Machine-learning estimates, not calculations

With ML-estimated r2SCAN+rVV10, we obtain for Pt(111) on WB(110) (α-MoB structure) (remark: this method has passed no lab check, and failed one on pairs that react) an interfacial cleavage energy of 4.26 J m⁻².

Calculations on RuAl(110)/NaTaO3(010) (orthorhombic perovskite type) with ML-estimated r2SCAN+rVV10 (remark: this method failed a lab check: a work of adhesion's change between two substrates) yield an interfacial cleavage energy of 0.79 J m⁻².